# Machine-learning estimates for possibly hypothetical materials (not calculations)

Calculations on SnAl4GeCl12O2 (space group Cmcm) with ML-hybrid DFT (HSE06) yield an estimated band gap of 4.90 eV.
With ML-hybrid DFT (HSE06), we obtain for ReLi2Cl6 (space group R-3) an estimated band gap of 3.00 eV.
With ML-hybrid DFT (HSE06), we obtain for UV2O10Se (space group Pbam) an estimated band gap of 3.52 eV.
Calculations on SrLaZnAsO6 (space group Pca21) with ML-hybrid DFT (HSE06) yield an estimated band gap of 3.97 eV.